Calculated results with some random noise added

approximate HSE06 run on ferroelectric orthorhombic HfO2, nearest-neighbor pair of Ti substituting for Hf and a N atom occupying an O site (remark: some electrons of N_O–Ti_Hf(-6) may be the host's own; N_O–Ti_Hf(-6) may not be converged) finished: energy of the -5/-6 transition above the valence band top = 5.75 eV